Machine-learning estimates, not calculations

Compound  Symmetry  Case  Theory  Remark  Result
w-AlN  -  C occupying one Al site and the Zn_Al substitutional defect on neighbouring sites  estimated HSE06  shallow levels aren't counted  energy of the -2/-3 transition above the valence band top 5.38 eV
α-Al2O3  R-3c  complex of Re replacing an Al atom and an Al vacancy  ML-HSE06  shallow levels aren't counted  position of the -1/-2 level above the VBM 4.24 eV
α-quartz SiO2  P3221  substitutional Si on the O site next to the Zr-on-Si substitution  surrogate HSE06  shallow levels aren't counted  0/-1 ionization level above the VBM 4.86 eV
hexagonal GeO2  -  C substituting for O adjacent to one Mg atom in place of a host Ge atom  ML-HSE06  shallow levels aren't counted  +3/+2 charge-state transition energy above the VBM 1.77 eV
cubic Y2O3  -  La on the Y sublattice immediately neighbouring the P_Y substitutional defect  ML-estimated HSE06  shallow levels aren't counted  ε(-2/-4) above the valence band maximum 5.4 eV
beta-Ga2O3  C2/m  one S atom in place of a host O atom directly beside one Ni atom in an interstitial position  ML-HSE06  shallow levels aren't counted  E(+2/+1) − E_VBM 2.53 eV
monoclinic ZrO2  P21/c  1NN complex of Zn substituting for Zr with one Zr atom in place of a host O atom  estimated HSE06  shallow levels aren't counted  transition level above valence band (-1/-2) 4.29 eV
HfZrO4  Pc  complex of calcium in place of one zirconium atom and zinc at a hafnium site, an ordered alloy  ML-predicted HSE06  shallow levels aren't counted  energy of the +1/0 transition above the valence band top 0.53 eV
wurtzite GaN  -  first-neighbour pair formed by the Y-on-Ga substitution and a single Cd atom replacing Ga  ML-estimated HSE06  shallow levels aren't counted  thermodynamic charge transition level (+1/0) from the valence band 0.01 eV
monoclinic HfO2  -  Y on Hf's site next to interstitial N  ML-HSE06  shallow levels aren't counted  transition level above valence band (-2/-4) 3.91 eV
ZnTe  F-43m  1NN complex of one H atom in an interstitial position with the S_Te substitutional defect  ML-HSE06  shallow levels aren't counted  transition level above valence band (+1/-1) 1.23 eV
rhombohedral LaAlO3  R-3c  nearest-neighbour configuration of an extra Cu atom between lattice sites and a single Zn atom replacing Al  ML-HSE06  shallow levels aren't counted  0/-2 level relative to the VBM 5.08 eV
cubic CaF2  -  extra F atom between lattice sites and substitutional Se on the F site side by side  estimated HSE06  shallow levels aren't counted  (-1/-2) level measured from the valence band maximum 5.06 eV
cubic BAs  F-43m  sulfur substituting for arsenic next to a chromium interstitial  ML-predicted HSE06  shallow levels aren't counted  ε(+1/0) − E_V 1.39 eV
diamond cubic elemental silicon  -  vanadium at an interstitial site neighboring Cl at an interstitial site  ML-estimated HSE06  shallow levels aren't counted  E(+/0) - E_VBM 0.73 eV
4H-SiC  -  nearest-neighbour pair of an extra N atom between lattice sites and substitutional B on the Si site  ML-predicted HSE06  shallow levels aren't counted  -1/-2 level relative to the VBM 2.83 eV